Task: estimate the ML-r²SCAN result for orthorhombic BaCa₂Au₆ [Immm].
Answer: elastic constant (C13) 45 GPa

Q: What does ML-r2SCAN+rVV10 give for monoclinic Si(NH₃)₂F₄ [P2₁/c]?
A: The elastic constant (C13) is 14 GPa.

Task: estimate the ML-r²SCAN result for TmInGa [Pnma].
Answer: elastic constant (C13) 42 GPa

Task: estimate the ML-r2SCAN+U result for CaAg2O4 [P2/c].
Answer: elastic constant (C13) 58 GPa

Q: What does ML-r²SCAN give for tetragonal Cr₂Co₃As₃IrO₂ [I4/mmm]?
A: The elastic constant (C13) is 79 GPa.

Q: What does ML-r²SCAN give for Sc5NiAl4 [P4/mmm]?
A: The elastic constant (C13) is 78 GPa.

Q: What does ML-r2SCAN+rVV10 give for Sr4FeBi2 [I4/mmm]?
A: The elastic constant (C13) is 15 GPa.

Task: estimate the ML-r2SCAN+rVV10 result for La4TeB2Se [P2/m].
Answer: elastic constant (C13) 43 GPa